Machine-learning estimates, not calculations

formula & functional & remark & work of interfacial separation [J/m²] \\
\hline
Pm$\bar{3}$m KMgF$_{3}$(110) with a R$\bar{3}$c LaAlO$_{3}$(10$\bar{1}$4) overlayer & ML-estimated r2SCAN+rVV10 & - & 2.55 \\
Pnma YCuS$_{2}$(001) with a P$\bar{3}$m1 AgScSe$_{2}$(10$\bar{1}$0) overlayer & ML-estimated r2SCAN+rVV10 & - & 0.85 \\
Pm$\bar{3}$m HoHg(110) with a Pm$\bar{3}$m LuPd(110) overlayer & ML-estimated r2SCAN+rVV10 & - & 2.2 \\
Fm-3m ZrC(100) on Pm-3m CuAu3(110) & ML-estimated r2SCAN+rVV10 & - & 2.47 \\
I4/mmm TiAl$_{3}$(001) with a Fm$\bar{3}$m PtSn$_{2}$(110) overlayer & ML-estimated r2SCAN+rVV10 & - & 2.34 \\
R$\bar{3}$c IrF$_{3}$(01$\bar{1}$2) with a Pm$\bar{3}$m YAg(110) overlayer & ML-estimated r2SCAN+rVV10 & this method failed a lab check: work of separation & 3.53 \\
C2/c Cu$_{6}$Sn$_{5}$(001) with a Pm$\bar{3}$m TmMg(110) overlayer & ML-estimated r2SCAN+rVV10 & - & 2.66 \\
P6322 Ni3N(10-11) on R-3c Fe2O3(0001) & ML-estimated r2SCAN+rVV10 & this method failed a lab check: work of separation & 2.53 \\